Approximate values from a learned model for possibly hypothetical materials (not simulated directly):

Calculations on monolayer InSe on Fe(110) with ML-r2SCAN+rVV10 with HSE06 band edges (remark: this method failed a lab check) yield an electron barrier of 0.65 eV. Calculations on an antimony dopant on an oxygen site in monoclinic CaZnSi$_{2}$O$_{6}$ [#15] with ML-DD-RSH-CAM (remark: further charges may be stable) yield a transition level above valence band (0/-1) of 5.33 eV. Calculations on a (10$\bar{1}$4)-oriented rhombohedral LiTi$_{4}$SiW$_{2}$C$_{7}$ surface [#166] with ML-r2SCAN meta-GGA yield a work function of 4.10 eV. Calculations on Al on Si's site in BaSi2O5 [Pnma] with ML-r2SCAN with HSE06 band edges (remark: further charges may be stable) yield a transition level above valence band (0/-1) of 1.75 eV.